Predictions of a model fitted to DFT for possibly hypothetical materials

| Compound | Method | Remark | ε(0) |
|---|---|---|---|
| aluminum hafnium gallium oxide glass (Hf/(Al+Hf+Ga) = 0.24, Ga/(Al+Hf+Ga) = 0.15) | ML-r2SCAN | a learned potential made the glass | 11.5 |
| tin silicon indium oxide glass (Si/(Sn+Si+In) = 0.3, In/(Sn+Si+In) = 0.19) | ML-r2SCAN | a learned potential made the glass | 11.2 |
| Ti-Si-O glass (cation ratio Ti:Si = 67:33) | ML-r2SCAN | a learned potential made the glass | 14.4 |
| tantalum hafnium silicon oxide glass (Hf/(Ta+Hf+Si) = 0.26, Si/(Ta+Hf+Si) = 0.23) | ML-r2SCAN | a learned potential made the glass | 13.1 |
| zinc germanium gallium oxide glass (Ge/(Zn+Ge+Ga) = 0.22, Ga/(Zn+Ge+Ga) = 0.12) | ML-r2SCAN | a learned potential made the glass | 11.5 |
| gallium zirconium lanthanum aluminum oxide glass (Zr/(Ga+Zr+La+Al) = 0.33, Al/(Ga+Zr+La+Al) = 0.13, La/(Ga+Zr+La+Al) = 0.12) | ML-r2SCAN | a learned potential made the glass | 16.6 |
| amorphous Zr38S62 | ML-r2SCAN | a learned potential made the glass | 21.8 |
| silicon magnesium zirconium oxide glass (Mg/(Si+Mg+Zr) = 0.22, Zr/(Si+Mg+Zr) = 0.06) | ML-r2SCAN | a learned potential made the glass | 5.66 |